tetragonal Bi1 Te1 Y2 (P4/mmm)
functional: ML-r2SCAN+rVV10
bandwidth of hyperbolic dispersion: 0.000 eV

orthorhombic In1 Ir2 Mg1 Sr2 (Ibam)
functional: ML-DFT (r2SCAN)
bandwidth of hyperbolic dispersion: 0.000 eV

La2Ni2Ti3 (C2/m)
functional: ML-DFT (r2SCAN)
bandwidth of hyperbolic dispersion: 0.000 eV

monoclinic Au6 Mg1 Sn2 (C2/m)
functional: ML-DFT (r2SCAN)
bandwidth of hyperbolic dispersion: 0.000 eV